Estimated by a model fitted to DFT

Within ML-estimated r2SCAN+rVV10, trigonal Ti2O(01-11) grown on β′-TaRu(101) is found to have a work of separation of 3.61 J/m².
Within ML-estimated r2SCAN+rVV10, rhombohedral SmSI(0001) grown on tetragonal BaTiO3(100) is found to have a work of separation of 0.38 J/m².
Within ML-estimated r2SCAN+rVV10, Pm-3n Nb3Te(111) on R-3 YI3(0001) (remark: this method failed a lab check: work of separation) is found to have a work of separation of 0.78 J/m².
a film of Li(110) on CaCO3(10−14) was studied in ML-estimated r2SCAN+rVV10 (remark: this method failed a lab check: a work of adhesion's change between two substrates), where its work of separation equals 0.73 J/m².
cubic PdCu3(110) grown on antiperovskite Sr3BiN(110) was studied in ML-estimated r2SCAN+rVV10 (remark: this method failed a lab check: work of separation), where its work of separation equals 2 J/m².
P63/mmc Ti3AlC2(0001) on R-3m Ti8C5(0001) was studied in ML-estimated r2SCAN+rVV10, where its work of separation equals 5.41 J/m².
Within ML-estimated r2SCAN+rVV10, Fm-3m Ir(111) on Fm-3m RbBr(100) (remark: this method failed a lab check: work of separation) is found to have a work of separation of 0.53 J/m².
orthorhombic SrCaSi(001) grown on hexagonal Sc2O2S(0001) was studied in ML-estimated r2SCAN+rVV10, where its work of separation equals 0.76 J/m².
Within ML-estimated r2SCAN+rVV10, P4/nmm ZrSiSe(001) on R-3c TeO3(01-12) (remark: this method failed a lab check: work of separation) is found to have a work of separation of 1.12 J/m².
L12 HfIr3(111) grown on rhombohedral ZnSnF6(01-12) was studied in ML-estimated r2SCAN+rVV10 (remark: this method failed a lab check: work of separation), where its work of separation equals 0.95 J/m².
Fe(110) on SnO2(100) (rutile structure) was studied in ML-estimated r2SCAN+rVV10 (remark: this method failed a lab check: a work of adhesion's change between two substrates), where its work of separation equals 2.99 J/m².
Within ML-estimated r2SCAN+rVV10, orthorhombic Y4C5(010) grown on tetragonal CuAl2(211) is found to have a work of separation of 2.64 J/m².
Within ML-estimated r2SCAN+rVV10, C15 HfMo2(100) grown on cubic Cs2TeBr6(100) (remark: this method failed a lab check: work of separation) is found to have a work of separation of 0.72 J/m².
TiSi2(010) (Cmcm) grown on cubic RuS2(100) was studied in ML-estimated r2SCAN+rVV10 (remark: this method failed a lab check: work of separation), where its work of separation equals 2.4 J/m².
Within ML-estimated r2SCAN+rVV10, NaCl-type ThGe(100) grown on tetragonal FePt(001) is found to have a work of separation of 3.48 J/m².
Within ML-estimated r2SCAN+rVV10, ε-GaSe(0001) grown on rhombohedral NiBr2(0001) is found to have a work of separation of 0.27 J/m².
cubic Mo3Ge(110) grown on layered LiNbO2(0001) was studied in ML-estimated r2SCAN+rVV10 (remark: this method failed a lab check: work of separation), where its work of separation equals 1.62 J/m².
Sr(001) on RhSi(001) (FeSi structure) was studied in ML-estimated r2SCAN+rVV10 (remark: this method has passed no lab check, and failed one on pairs that react), where its work of separation equals 2.06 J/m².
P4/mbm Hf3Si2(100) on P4/nmm ZrSiSe(001) was studied in ML-estimated r2SCAN+rVV10, where its work of separation equals 1.78 J/m².
Within ML-estimated r2SCAN+rVV10, P63/mmc Er(10-10) on Pm-3m TbMg(110) is found to have a work of separation of 1.97 J/m².
fcc Au(111) grown on β-Ta2N(0001) was studied in ML-estimated r2SCAN+rVV10, where its work of separation equals 4.35 J/m².
hexagonal ScB2(10-11) grown on hexagonal CrSb(10-10) was studied in ML-estimated r2SCAN+rVV10, where its work of separation equals 1.93 J/m².
Within ML-estimated r2SCAN+rVV10, B2 TiTc(100) grown on fluorite-type PtIn2(110) is found to have a work of separation of 2.91 J/m².
Pm-3n V3Si(110) on Fm-3m CoSi2(110) was studied in ML-estimated r2SCAN+rVV10, where its work of separation equals 4.48 J/m².
Rh(111) on PbWO4(101) (scheelite structure) was studied in ML-estimated r2SCAN+rVV10 (remark: this method failed a lab check: a work of adhesion's change between two substrates), where its work of separation equals 0.83 J/m².
tetragonal NbPd3(001) grown on cubic ScNiBi(100) was studied in ML-estimated r2SCAN+rVV10 (remark: this method failed a lab check: work of separation), where its work of separation equals 3.12 J/m².
Within ML-estimated r2SCAN+rVV10, monoclinic Ni3Sn4(001) grown on cubic LaRh2(100) is found to have a work of separation of 2.7 J/m².
trigonal Ta2C(01-11) grown on WC-type MoP(0001) was studied in ML-estimated r2SCAN+rVV10, where its work of separation equals 5.44 J/m².
Within ML-estimated r2SCAN+rVV10, zircon-type CaCrO4(100) grown on δ-ZnCl2(100) is found to have a work of separation of 0.71 J/m².
Within ML-estimated r2SCAN+rVV10, tetragonal SrHCl(001) grown on rhombohedral Ba3Nb2O8(01-12) is found to have a work of separation of 0.48 J/m².
Within ML-estimated r2SCAN+rVV10, hexagonal WC(10-10) grown on cubic LaRu2(111) is found to have a work of separation of 3.61 J/m².
Within ML-estimated r2SCAN+rVV10, tetragonal HfSiS(001) grown on hexagonal YCu5(0001) is found to have a work of separation of 1.71 J/m².